| Compound | Functional | Remark | n-type Schottky barrier [eV] |
|---|---|---|---|
| ZrTe3/Si (001) interface, with interfacial Ba | ML-r2SCAN with HSE06 band edges | this method failed a lab check | 0.28 |
| HfPd3 on GaN(0001) | ML-r2SCAN with HSE06 band edges | this method failed a lab check | 1.13 |
| Sc3Si5/AlAs (110) interface | ML-r2SCAN with HSE06 band edges | this method failed a lab check | 0.72 |
| YRh2/AlGaN2 (000-1) interface | ML-r2SCAN with HSE06 band edges | this method failed a lab check | 1.13 |
| ZrAg on Ge(110) | ML-r2SCAN with HSE06 band edges | this method failed a lab check | 0.55 |
| Ir2Si/α-Ga2O3 (11-20) interface | ML-r2SCAN with HSE06 band edges | this method failed a lab check | 0.56 |
| NbAu2/Si (111) interface, with interfacial Te | ML-r2SCAN with HSE06 band edges | this method failed a lab check | 0.37 |
| V3B2/AlGaSb2 (001) interface | ML-r2SCAN with HSE06 band edges | this method failed a lab check | 0.54 |